Surrogate-model predictions

- InGaZnO4 (indium gallium zinc oxide) (P2/m, #10), Mn on the In site paired with a Ga-on-Zn antisite defect (MnIn–GaZn), an ordered alloy: ML-predicted HSE06 (remark: shallow levels aren't counted) (2+/+) thermodynamic transition level below the conduction band edge 2.45 eV
- InGaAs2 (indium gallium arsenide) (P-4m2, #115), diffusion of interstitial B, ordered zinc-blende, charge state +3: ML-predicted HSE06 migration barrier 1.26 eV
- c-In2O3, O interstitial paired with Nb on the In site (O_i–Nb_In): ML-HSE06 complex binding energy (positive if bound) for Fermi level at the host's own trapped hole's level -0.83 eV
- 2H-WSe2 (P63/mmc), C on Se's site next to F on Se's site: surrogate HSE06 complex binding energy (positive if bound) for (C_Se-F_Se)[0] formed from C_Se[-] + F_Se[+] 0.75 eV
- monoclinic HfO2 (P21/c), Ag on Hf's site next to Nb on Hf's site: ML-predicted HSE06 complex binding energy (positive if bound) for EF = Ev + Eg/2 0.97 eV
- AlAs (F-43m), Cu migration by the interstitial mechanism, zinc-blende, charge 0: ML-r2SCAN migration barrier 0.39 eV
- LaAlO3 (lanthanum aluminum oxide) (R-3c, #167), diffusion of interstitial Mo, rhombohedral, charge state +6: estimated HSE06 migration barrier 3.24 eV
- SiC (P6_3mc, #186), vacancy-mediated Mn diffusion on the C sublattice, 4H, charge state -2: ML-predicted r2SCAN migration barrier 3.97 eV
- wurtzite GaN (P63mc), Hf on Ga's site next to interstitial Cl: estimated HSE06 complex binding energy (positive if bound) for (Hf_Ga-Cl_i)[0] formed from Hf_Ga[+] + Cl_i[-] 0.99 eV
- GeO2 (P3_121, #152), diffusion of interstitial B, α-quartz, charge state -1: surrogate r2SCAN migration barrier 2.12 eV
- beta-Si3N4 (P63/m), P on N's site next to a vacancy of Si: surrogate HSE06 (remark: shallow levels aren't counted) (0/2-) thermodynamic transition level above the valence band edge 2.59 eV
- B4 ZnO, P on the Zn site paired with Hf on the Zn site (PZn–HfZn): estimated HSE06 complex binding energy (positive if bound) for neutral defects -0.62 eV
- zinc-blende GaAs (F-43m), Cu on Ga's site next to F on As's site: ML-HSE06 (remark: shallow levels aren't counted) (0/2-) thermodynamic transition level above the valence band edge 1.32 eV
- ZrSiO4 (I41/amd), C on Si's site next to interstitial C: ML-estimated HSE06 complex binding energy (positive if bound) for (C_Si-C_i)[2+] formed from C_Si[0] + C_i[2+] 2.89 eV
- wurtzite BeO, Be monovacancy paired with Cl on the O site (VBe–ClO): ML-predicted HSE06 complex binding energy (positive if bound) for EF = Ev + Eg/2 3.25 eV
- ZnSe (zinc selenide) (F-43m, #216), diffusion of interstitial S, zinc-blende, charge state +2: ML-predicted HSE06 migration barrier 0.92 eV
- ZnTe (zinc telluride) (F-43m, #216), diffusion of interstitial Zr, zinc-blende, charge state +2: ML-predicted HSE06 migration barrier 1.54 eV
- BN (F-43m), Ga on B's site next to a vacancy of N: ML-HSE06 complex binding energy (positive if bound) for (Ga_B-V_N)[3+] formed from Ga_B[0] + V_N[3+] 1.36 eV
- c-Si, Fe interstitial paired with a K substitutional (Fe_i–K_Si): surrogate HSE06 complex binding energy (positive if bound) for neutral defects 1.37 eV
- hexagonal La2O3 (P-3m1, #164), Ti on the La site paired with Ga on the La site (TiLa–GaLa): ML-predicted HSE06 complex binding energy (positive if bound) for (Ga_La-Ti_La)[+] formed from Ga_La[0] + Ti_La[+] 0.35 eV
- GaP (gallium phosphide) (F-43m, #216), diffusion of interstitial Re, zinc-blende, charge state +3: ML-estimated r2SCAN migration barrier 1.65 eV
- α-quartz SiO2, Y on the Si site paired with S on the O site (YSi–SO): estimated HSE06 complex binding energy (positive if bound) for (S_O-Y_Si)[+] formed from S_O[+] + Y_Si[0] 3 eV
- HfZrO4 (hafnium zirconium oxide) (Pc, #7), Fe interstitial paired with an O monovacancy (Fe_i–V_O), an ordered alloy: ML-estimated HSE06 (remark: shallow levels aren't counted) (-/2-) thermodynamic transition level above the valence band edge 5.02 eV
- zircon-type HfSiO4, Zn on the Si site paired with Ti on the Hf site (ZnSi–TiHf): ML-predicted HSE06 (remark: shallow levels aren't counted) (-/2-) thermodynamic transition level above the valence band edge 1.68 eV
- sapphire (Al2O3), Co interstitial paired with F on the O site (Co_i–F_O): ML-estimated HSE06 (remark: shallow levels aren't counted) (0/-) thermodynamic transition level above the valence band edge 7.41 eV
- cubic diamond (C), Cu interstitial paired with a Si substitutional (Cu_i–Si_C): surrogate HSE06 complex binding energy (positive if bound) for (Si_C-Cu_i)[0] formed from Si_C[0] + Cu_i[0] 0.18 eV
- SiGe (F-43m, #216), diffusion of interstitial Nb, ordered zinc-blende, charge state +2: estimated r2SCAN migration barrier 2.03 eV
- Cu2O (copper oxide) (Pn-3m, #224), diffusion of interstitial Cr, cuprite, charge state +1: ML-r2SCAN migration barrier 0.58 eV
- C-type Sc2O3, Fe interstitial paired with a Sc-on-O antisite defect (Fe_i–Sc_O): ML-HSE06 complex binding energy (positive if bound) for (Sc_O-Fe_i)[7+] formed from Sc_O[5+] + Fe_i[2+] -1.47 eV
- CaF2 (Fm-3m), vanadium migration by the interstitial mechanism, fluorite-type, charge +5: ML-r2SCAN migration barrier 2.51 eV
- β-Ga2O3 (C2/m), Zn on Ga's site next to interstitial N: ML-estimated HSE06 complex binding energy (positive if bound) for neutral defects 2.15 eV
- WS2 (tungsten sulfide) (P6_3/mmc, #194), diffusion of interstitial Si, bulk 2H, charge state -2: ML-predicted r2SCAN migration barrier 1.14 eV